Machine-learning estimates for real and hypothetical materials (not first-principles results)

We ran ML-DFT (r2SCAN) on glassy 66.7SiO2·24GeO2·9.3B2O3 (remark: a learned potential made the glass) and found that its static relative permittivity is 4.09.

When amorphous Si56Ca44 oxynitride with 34% N is calculated with ML-DFT (r2SCAN) (remark: a learned potential made the glass), the static relative permittivity is 10.2.